Machine-learning estimates, not calculations

Ru(0001)/CaTiO3(100) by ML-estimated r²SCAN+rVV10 (remark: this method failed a lab check: a work of adhesion's change between two substrates) => work of separation 1.2 J/m²
Pm-3m KMgF3(110) on F-43m ZnS(110) by ML-estimated r²SCAN+rVV10 => work of separation 0.8 J/m²
rhombohedral TlSbTe2(01-12)/orthorhombic Ag3PSe4(010) by ML-estimated r²SCAN+rVV10 => work of separation 0.4 J/m²
Cmcm ZrSi2(021) on Pm-3m TbZn(110) by ML-estimated r²SCAN+rVV10 => work of separation 2.46 J/m²
hexagonal WC(10-10)/tetragonal PbTiO3(100) by ML-estimated r²SCAN+rVV10 (remark: this method failed a lab check: work of separation) => work of separation 1.39 J/m²
cubic TaN(100)/cubic ZrCoBi(100) by ML-estimated r²SCAN+rVV10 (remark: this method failed a lab check: work of separation) => work of separation 2.3 J/m²
tetragonal Ba2OTe(001)/rhombohedral AlF3(10-14) by ML-estimated r²SCAN+rVV10 => work of separation 0.4 J/m²
cubic Nb(100)/orthorhombic Ba2ZnSb2(010) by ML-estimated r²SCAN+rVV10 (remark: this method failed a lab check: work of separation) => work of separation 1.24 J/m²
tetragonal In(101)/cubic Cu2O(111) by ML-estimated r²SCAN+rVV10 (remark: this method failed a lab check: work of separation) => work of separation 1.39 J/m²
Co(0001)/V-terminated V3Si(111) by ML-estimated r²SCAN+rVV10 (remark: this method has passed no lab check, and failed one on pairs that react) => work of separation 4.38 J/m²
hexagonal Re(0001)/cubic Sr3SnO(100) by ML-estimated r²SCAN+rVV10 => work of separation 2.11 J/m²
tetragonal Hf2Ge(101)/cubic YAg(110) by ML-estimated r²SCAN+rVV10 => work of separation 2.37 J/m²